Machine-learning estimates for real and hypothetical materials:

[ML-r2SCAN] Ti2Ir5Bi (Pbam, No. 55): lowest of the three principal unscreened plasma energies = 1.41 eV
[ML-r2SCAN] Fe2Co7 (Pbam): lowest of the three principal unscreened plasma energies = 6.60 eV
[ML-r2SCAN] ScMo4Pt5 (P4/mmm, No. 123): lowest of the three principal unscreened plasma energies = 3.47 eV
[ML-r2SCAN] Nd3Rb8 (Pn-3m, No. 224): lowest of the three principal unscreened plasma energies = 1.53 eV